Estimates for ideal, clean interfaces

Compound, Theory, Work of interfacial separation [J/m²]
SiO2(100) [P4_12_12]/cubic NaBr(110) interface, ML-predicted r²SCAN+rVV10, 1.36